| crystal | method | remark | predicted optical gap E_opt from Tauc extrapolation [eV] |
|---|---|---|---|
| melt-quenched amorphous (Y2O3)0.389(TiO2)0.417(HfO2)0.194 | ML-r²SCAN with HSE06's shift | a learned potential made the glass; this method failed a lab check | 4.52 |
| amorphous Hf63Zr37 oxynitride with 49% N | ML-r²SCAN with HSE06's shift | a learned potential made the glass; this method failed a lab check | 3.10 |